Predictions of a model fitted to DFT for possibly hypothetical materials (not first-principles results).

VFeIn (space group P-62m) by ML-r2SCAN -> energy of the lowest non-ferromagnetic order relative to the ferromagnetic state -109 meV per magnetic atom
KCa3IrO6 (space group R-3c) by ML-r2SCAN -> electron effective mass m_e* along the c direction 9.9 m0
cubic PuLiCl₆ (space group Fm3̄m) by ML-r2SCAN+rVV10 shifted to the HSE06 gap -> RI at 589 nm 2.16
MgNi2Al3 (space group P4/mmm) by ML-r2SCAN -> Re(ε) at 633 nm -7.2
tetragonal Rh₂LaBa (space group P4/mmm) by ML-r2SCAN -> imaginary part of the dielectric constant due to interband transitions at 5 eV 7.11
rhombohedral NbBiK₂O₆ (space group R3), neutral V_O by ML-r2SCAN -> vacancy-induced change in total magnetic moment 0.001 Bohr magnetons
SrMgPtGe2 (space group P4/nmm) by ML-r2SCAN -> longitudinal wave velocity 4.28 km s⁻¹
K2Sn2Se5 (space group C2/c) by ML-r2SCAN and r2SCAN+rVV10 -> phonon contribution to the static permittivity 5.8
cubic Ti₃Ca₂O₈ (space group P4₃32) by ML-HSE06 -> estimated smallest direct band-gap energy E_g,dir 4.85 eV
GdNbO4 (space group C2/c) by ML-r2SCAN -> highest magnetic moment on any atom 7.1 Bohr magnetons
monoclinic Cu₄Ni₃Al₂ (space group C2/m) by ML-r2SCAN -> largest principal plasma frequency 6.32 eV
ScHfNiIr (space group P42/mcm) by ML-r2SCAN -> logarithmic derivative of the magnetic moment with respect to volume 5.50